Estimates for ideal, clean interfaces

At the ML-predicted r²SCAN+rVV10 level, Fm-3m KCl(110) on P4/nmm BiOF(001) shows a work of separation of 0.36 J/m².